non-crystalline Ga<sub>18</sub>In<sub>8</sub>Se<sub>74</sub> / ML-r²SCAN+rVV10 (remark: a learned potential made the glass) / density 4.71 g/cm³
non-crystalline Si<sub>0.56</sub>Zn<sub>0.44</sub>O<sub>1.135</sub>N<sub>0.284</sub> / ML-r²SCAN+rVV10 (remark: a learned potential made the glass) / density 3.55 g/cm³